# ML estimates (not first-principles results)

With ML-r²SCAN, we obtain for Y in dilute solid solution in body-centered tetragonal indium metal a heat of solution from its element of -1.50 eV.
Calculations on the (0001) surface plane of trigonal SrLaY3Si3O13 (P-3) with ML-r²SCAN yield an ionization energy of 5.27 eV.
With ML-r²SCAN+rVV10, we obtain for orthorhombic BaCu2GeS4 (I222) a predicted band gap of 0.98 eV.
Calculations on a Ba0.7Sc0.3O1.15/InGaP2 stack with ML-r²SCAN with hybrid band edges (remark: a learned potential made the glass; this method failed a lab check) yield an electron barrier of 1.36 eV.